Values estimated by a neural network for real and hypothetical materials.

compound & space group & functional & remark & predicted band gap [eV] \\
\hline
ZrRhSiN & P4/nmm & ML-hybrid DFT (HSE06) & - & 0.00 \\
GeSi₂N₄ & P6₃/m & ML-DD-RSH-CAM with spin-orbit coupling & - & 6.17 \\
La₃B₈N₇O₆ & P-6m2 & ML-hybrid DFT (HSE06) & - & 4.06 \\
SmGeO & R-3m & ML-hybrid DFT (HSE06) & 4f levels left out & 1.10 \\
HfMnIr6 & P4/mmm & ML-hybrid DFT (HSE06) & - & 0.00 \\
Ba3SrZr4O12 & P42/nmc & ML-PBE0 & - & 5.64 \\
Y₅Sc₂InO₁₂ & C2/c & ML-hybrid DFT (HSE06) & - & 5.31 \\
Sr₂₃Ta₂Ti₄Pb₃O₃₉ & P2₁/m & ML-hybrid DFT (HSE06) & - & 3.22 \\